Q: What does ML-r²SCAN+rVV10 with HSE06 band edges give for the P-3m1 CaMg2Bi2 (10-11)/R-3c Al2O3 (01-12) interface?
A: The valence band discontinuity ΔEv (positive if higher in the film) is 5.2 eV.

Task: estimate the ML-r²SCAN+U result for monoclinic La10Zn6O21 (P21).
Answer: mh* 2.6 m_0

Task: estimate the ML-HSE06 result for Al on the Be site in monoclinic Be2Sn2As3P (C2) (remark: further charges may be stable).
Answer: E(+/0) - E_VBM 1.3 eV

Task: estimate the ML-r2SCAN result for the (01-15) surface of Ca2Sr(BO3)2 (R-3m) (from the bulk band edges).
Answer: valence band maximum below the vacuum level 4.9 eV

Task: estimate the ML-r²SCAN+rVV10 result for amorphous Si57B29N14 (2.607 g/cm3) (remark: a learned potential made the glass).
Answer: E_form 0.0 eV per atom

Q: What does ML-r²SCAN, quasi-harmonic to first order give for triclinic Ni7Mo6Pt2 (P-1)?
A: The r2SCAN-calculated average linear thermal expansivity at T = 300 K is 8 ppm/K.

Task: estimate the ML-HSE06 result for hexagonal MgCN3H3 (P63/m).
Answer: predicted VBM–CBM gap 5.2 eV

Q: What does ML-r2SCAN give for Y3La on amorphous ZrO2 with 7 O/nm² between them (remark: a learned potential made the glass; this method failed a lab check)?
A: The effective metal work function is 3.5 eV.

Task: estimate the ML-r²SCAN with HSE06's shift result for amorphous 42.9Al2O3-15.9Y2O3-27SiO2-14.3HfO2 (mol%) (remark: a learned potential made the glass; this method failed a lab check).
Answer: predicted optical band gap (Tauc) 6.1 eV

Task: estimate the ML-r2SCAN result for Zr3Sn2S8 (C2/m).
Answer: me* 0.6 m_0

Q: What does ML-r²SCAN+U give for triclinic SrV4O10 (P-1)?
A: The modulus of rigidity is 45 GPa.

Task: estimate the ML-r2SCAN result for tetragonal Y2Ti2SbCu (I4mm).
Answer: plasma frequency ωp 2.0 eV

Task: estimate the ML-r²SCAN with HSE06 band edges result for the FeNi–ZnO (0001) interface (remark: this method failed a lab check).
Answer: Schottky barrier to the conduction band 0.3 eV

Q: What does ML-r2SCAN give for the RhAs–ZnTe (001) interface?
A: The interface energy is 0.9 J m⁻².

Q: What does ML-HSE06, on the structure from r²SCAN+U give for MnV2O6 (C2/c)?
A: The optical dielectric constant ε∞ calculated with HSE06 is 4.0.

Q: What does ML-r²SCAN+rVV10 give for amorphous Si58Sc31Zr11 oxynitride with 35% N (remark: a learned potential made the glass)?
A: The dens. is 3.4 g/cm^3.

Q: What does ML-HSE06 give for orthorhombic K4Ba8SbAs3O4 (Pmm2)?
A: The ε∞ is 5.8.

Q: What does ML-r2SCAN give for PdCu on InGaAs2(001)?
A: The interface energy is 0.2 J m⁻².

Task: estimate the ML-r2SCAN result for orthorhombic K4Li8Ge2Pt4O3 (C222).
Answer: incompressibility 42 GPa

Q: What does ML-r2SCAN give for the (10-10) surface of Fe9Si (R-3m)?
A: The vacuum work function is 4.2 eV.

Task: estimate the ML-r2SCAN result for La7Al14Ag9Ru (P4/mmm).
Answer: incompressibility 78 GPa

Task: estimate the ML model of the study of adsorption in HSE06+D4 (starting from r²SCAN's structures) result for the (001) facet of tetragonal Ag2FeGeTe4 (I-42m).
Answer: adsorption energy of hydrogen from HSE06 with the D4 dispersion correction 0.8 eV

Task: estimate the ML-r²SCAN+rVV10 result for monoclinic ZnGaSe2 (Pm).
Answer: mh* 0.5 m_0

Task: estimate the ML-r2SCAN result for V10Cu18Ge3W3S36 (I4mm).
Answer: electronic part of the relative permittivity at the r²SCAN level 10